Surrogate-model predictions

monoclinic HfO2 (space group No. 14), Cr_i–Lu_Hf pair | ML-HSE06 (remark: shallow levels aren't counted) | (2+/3+) CTL above the VBM 1.32 eV